Within ML-r2SCAN meta-GGA, Cu10Ge10La3Sr (R3m, No. 160) is found to have an estimated E_g of 0.00 eV. Within ML-r2SCAN with HSE06 band edges, Li on Zn's site in Zn2Si2As3P (C2) (remark: further charges may be stable) is found to have a (0/1-) thermodynamic transition level above the valence band edge of 0.02 eV. Within ML-r2SCAN+rVV10, AuInSe2 (I-42d) is found to have a Drude plasma energy ħΩ_p of 0.71 eV. RuGeO4 (Pmmm) was studied in ML-r2SCAN meta-GGA, where its estimated E_g equals 0.22 eV. Within ML-HSE06 with spin–orbit coupling, GaAsP (P fraction 0.125)/InGaP (In fraction 0.3125), strained to GaAs (001) (remark: this method failed a lab check) is found to have a valence band offset E_v(first layer) − E_v(second layer) of 0.36 eV. Within ML-r2SCAN meta-GGA, La2NbZn3Zr2 (Cmmm, No. 65) is found to have a Drude plasma energy ħΩ_p of 2.95 eV. Within ML-r2SCAN+rVV10, Be3Cd3N4P8Si6 (I4/mmm, No. 139) is found to have an estimated E_g of 1.13 eV. C16H30N4O2S2 (P-1, No. 2) was studied in ML-r2SCAN+rVV10, where its estimated E_g equals 3.66 eV.